Estimates, from a fitted model

Columns: ML-estimated static dielectric constant; ML-estimated thermal conductivity κ [W/(cm K)]; ML-estimated bulk modulus [GPa]; ML-estimated fundamental gap [electronvolts]; ML-estimated formation enthalpy [eV/atom]
KMnRhO4 9.4 0.0355 72 1.09 -1.63
Cs2TeS3O 8.6 0.0051 13.9 2.19 -0.92
Ca5Ta2Nb2O15 34.0 0.0145 136 4.01 -3.27
Sr2ZnSn2O7 14.7 0.0234 136 3.97 -2.42
Y3Te3HBr4 10.7 0.0116 22.9 1.95 -1.63
Pr0.4Gd0.6CrO3 22.3 0.0315 192 3.04 -3.16
NaScSiO4 (P21/c, #14) 9.8 0.0350 105 6.05 -3.27
KTa0.999Ru0.001O3 528 0.130 190 3.48 -2.93